1L-Bi2Se3/Os(0001) was studied in ML-r2SCAN+rVV10, where its unrelaxed work of adhesion equals 2.6 J/m^2.